Neural-network predictions for real and hypothetical materials

compound & symmetry & theory & remark & result \\
\hline
Ni₄SnPd₂Rh₂Au & Amm2 & ML-r2SCAN meta-GGA & - & predicted band gap 0.00 eV \\
interface of β-Al₀.₅In₀.₂₅Ga₁.₂₅O₃ with β-AlGaO₃ on β-AlIn₀.₅Ga₀.₅O₃(001) & - & an ML model of a dielectric-dependent hybrid+SOC & this method failed a lab check & hole barrier from the first layer into the second 0.16 eV \\
Co(0001) on a SrF₂(111) substrate & - & ML-r2SCAN+rVV10 & this method failed a lab check & work of separation 0.50 J/m² \\
SrGd₂CoO₅ & Immm & ML-r2SCAN+U & - & predicted band gap 2.31 eV \\